A fitted model's guesses for known or invented materials (not first-principles results).

When HfNa2O3(10-1) [C2/m, No. 12] is calculated with ML-r2SCAN+rVV10, the surface energy is 1.04 J/m2.